Learned estimates of DFT results for known or invented materials.

| Crystal | Theory | Remark | E_c − E_F at the interface [eV] |
|---|---|---|---|
| orthorhombic FeAl3Si2(001) on monoclinic ZrO2(110) | ML-r2SCAN+rVV10 with HSE06 band edges | this method failed a lab check | 0.78 |
| fcc Ag(100) on monoclinic Ag2ZnSiO4(010) | ML-r2SCAN+rVV10 with HSE06 band edges | this method failed a lab check | 0.50 |
| cubic RuAl(110) on pyroxene-type BiGaO3(001) | ML-r2SCAN+rVV10 with HSE06 band edges | this method failed a lab check | 0.83 |
| fcc Ag(100) on orthorhombic Ba2ZnAs2(010) | ML-r2SCAN+rVV10 with HSE06 band edges | this method failed a lab check | 0.35 |
| cubic TiIr3(110) on orthorhombic Au2O3(110) | ML-r2SCAN+rVV10 with HSE06 band edges | this method failed a lab check | 1.27 |
| Fm-3m Pt(111) on P21/c La2SiO5(010) | ML-r2SCAN+rVV10 with HSE06 band edges | this method failed a lab check | 3.63 |
| hexagonal Co(10-10) on cubic GaSb(110) | ML-r2SCAN+rVV10 with HSE06 band edges | this method failed a lab check | 0.39 |
| pyrite-type PdAs2(110) on tetragonal CaO2(001) | ML-r2SCAN+rVV10 with HSE06 band edges | this method failed a lab check | 3.41 |
| orthorhombic TiSi(001) on foordite SnNb2O6(001) | ML-r2SCAN+rVV10 with HSE06 band edges | this method failed a lab check | 0.41 |
| orthorhombic HfTe5(010) on monoclinic LaNbO4(22-1) | ML-r2SCAN+rVV10 with HSE06 band edges | this method failed a lab check | 2.19 |
| hexagonal NbN(10-10) on cubic SrCl2(111) | ML-r2SCAN+rVV10 with HSE06 band edges | this method failed a lab check | 4.24 |
| bcc Mo(110) on orthorhombic Ag2GeS3(100) | ML-r2SCAN+rVV10 with HSE06 band edges | this method failed a lab check | 0.68 |